cubic TcTa3 (space group Fm-3m), (111) surface plane by ML-r2SCAN meta-GGA -> workfunction 3.90 eV
LiNiZn3 (space group Cmcm), (001) surface by ML-r2SCAN meta-GGA -> workfunction 4.04 eV
Pd2Al (space group P-62m), (10-11) surface by ML-r2SCAN meta-GGA -> workfunction 4.55 eV
monoclinic Tm5Pr6Se (space group C2/m), (100) surface plane by ML-r2SCAN+rVV10 -> workfunction 3.00 eV